| compound | space group | method | result |
|---|---|---|---|
| K2CoSb2 | Pmmn, No. 59 | ML-r2SCAN+rVV10 | formation energy -0.3 eV/atom |
| MgSc3Si3Ge2Au | P2, No. 3 | ML-DFT-r2SCAN | plasma frequency 3.0 eV |
| wolframite-structured InTaO4(010)–CuPd(110) interface | - | ML-r2SCAN+rVV10 with HSE06 band edges | electron barrier 2.2 eV |
| CuPd3Au | Cm, No. 8 | ML-DFT-HSE06 | estimated band gap 0.0 eV |